| Formula | Space group | System | Functional | Remark | Result |
|---|---|---|---|---|---|
| Ir6Ni5Al4Sc4Ca6 (10-17) | R3m | - | ML-r2SCAN | - | E_surf 1.3 J m⁻² |
| Zn6Hf3Y4SiGe9 (110) | Cmce | - | an ML model of the study of adsorption in HSE06+D4 (starting from r2SCAN's structures) | - | ΔE_O* (HSE06+D4) -1.9 eV |
| Cu2C | Pnnm | - | ML-r2SCAN | - | rigidity modulus 56 GPa |
| Ta4WMn | P4/mmm | (105) surface | ML-r2SCAN | - | E_surf 3.0 J m⁻² |
| Re2Mg | P6_3/mmc | - | ML-PBEsol | - | room-temperature resistivity 33 μΩ cm |
| Ca6K2Si4O15 | P2/c | Nb_Si, in the growth that favours it most | ML-r2SCAN with HSE06 band edges | further charges may be stable | formation energy with the Fermi level at midgap 1.1 eV |
| lanthanum silicon yttrium oxide glass (La0.46Si0.45Y0.09O1.725) | - | - | ML-HSE06 | a learned potential made the glass | estimated gap with tail states 5.7 eV |
| Ta2Br | I4/mcm | - | ML-r2SCAN | - | room-temperature resistivity 71 μΩ cm |
| Ti5Sb6 | P-31c | - | ML-r2SCAN | - | estimated VBM–CBM gap 0.0 eV |
| TeO2 | Fdd2 | S_O, in the growth that favours it most | ML-r2SCAN with HSE06 band edges | further charges may be stable | formation energy with the Fermi level at midgap 2.2 eV |
| Al3K2SiH5F4 | I4mm | - | ML-r2SCAN | - | hole effective mass 0.8 mₑ |
| fcc Au | - | dilute Nb dopant | ML-r2SCAN | - | solution energy relative to the elemental solute 0.1 eV |
| Sn2Al2BeC4N10 (1-20) | P1 | from the bulk band edges | ML-r2SCAN+rVV10 | - | IP 5.8 eV |
| 1L PtTe2/NbS2 | - | - | ML-r2SCAN+rVV10 | - | ideal work of separation (unrelaxed) 0.4 J m⁻² |
| 1L SnS2/Cu(100) | - | - | ML-r2SCAN+rVV10 with HSE06 band edges | this method failed a lab check | E_c − E_F at the interface 0.5 eV |
| Ga10TlRbTe16 | P-4 | - | ML-r2SCAN and r2SCAN+rVV10 | - | clamped-ion dielectric permittivity ε(∞) 9 |